* Cs₅H₂F₃ (space group I4̄): ML-HSE06+D3 estimated bandgap 4.35 eV
* Ba2In4Sb4Te5S9 (space group C2/c): ML-DFT-HSE06 estimated bandgap 1.79 eV